Rough figures, taken from calculations and perturbed at random.

Result for the Lu–Al complex (Lu_Hf–Al_Hf) in monoclinic HfO2 (P21/c) (remark: the host may rearrange around Al_Hf–Lu_Hf(+1); a lower state of Al_Hf–Lu_Hf(+1) may be missing; the host may rearrange around Al_Hf(+1)), approximate HSE06 level, complex binding energy (Fermi level at the host's own trapped hole's level, positive means attraction): about 1.63 eV.
In this work, the complex binding energy ((Lu_Hf–Sr_Hf)[0] formed from Lu_Hf[-] + Sr_Hf[+], positive means attraction) for the Sr–Lu complex (Sr_Hf–Lu_Hf) in monoclinic HfO2 (remark: the host may rearrange around Lu_Hf–Sr_Hf(0); the host may rearrange around Sr_Hf(+1)) at the approximate r2SCAN level is 1.0 eV.
Applied to the Sc–F complex (Sc_Ti–F_O) in tetragonal SrTiO3 (I4/mcm) (remark: sensitive to the host's soft mode; the perfect host can distort, which the reference lacks), approximate HSE06 gives the complex binding energy (Fermi level at the host's own trapped hole's level, positive means attraction) as -0.17 eV.
Density functional theory with approximate r2SCAN puts the complex binding energy ((In_Ga–Zr_Ga)[+] formed from In_Ga[0] + Zr_Ga[+], positive means attraction) for the Zr–In complex (Zr_Ga–In_Ga) in beta-Ga2O3 (C2/m) at -0.2 eV.
With the approximate HSE06 functional, the complex binding energy (Fermi energy at the conduction band edge, positive means attraction) for the Ti–Si complex (Ti_Hf–Si_Hf) in polar orthorhombic HfO2 (Pca21) (remark: Si_Hf–Ti_Hf(-4) may not be converged) works out to -0.46 eV.
